Estimated by a model fitted to DFT

Q: What does ML-predicted r2SCAN give for Mn migration by the interstitial mechanism in Al2O3 (space group C2/m) (θ-phase, charge +3)?
A: The energy barrier for diffusion (excluding formation) is 0.94 eV.

Task: estimate the ML-HSE06 result for the Se_O-H_i pair in monoclinic HfO2 (remark: shallow levels aren't counted).
Answer: distance of the +1/-1 level below the conduction band 1.65 eV

Task: estimate the estimated HSE06 result for the 1NN complex of the Cl-on-Si substitution with La on the C sublattice in 3C-SiC.
Answer: binding energy for Cl_Si(+1) + La_C(0) → Cl_Si–La_C(+1) 2.76 eV

Q: What does surrogate HSE06 give for the As_Ga-Cd_Ga pair in wurtzite GaN?
A: The charge-neutral pair binding energy is 2.64 eV.

Q: What does ML-HSE06 give for the As_N-Cl_i complex in wurtzite AlN?
A: The charge-conserving binding energy for As_N(0) + Cl_i(-1) → As_N–Cl_i(-1) is 0.35 eV.

Q: What does surrogate HSE06 give for a nearest-neighbor pair of Be replacing a Hf atom and Al on the Zr site in Hf0.5Zr0.5O2 in hafnia's polar orthorhombic form, with Hf and Zr in alternate (001) planes?
A: The binding energy for Al_Zr(-1) + Be_Hf(-2) → Al_Zr–Be_Hf(-3) is 0.03 eV.

Task: estimate the estimated HSE06 result for interstitial Cl next to interstitial Cu in quartz-type GeO2 (remark: shallow levels aren't counted).
Answer: E(+2/+1) − E_VBM 2.41 eV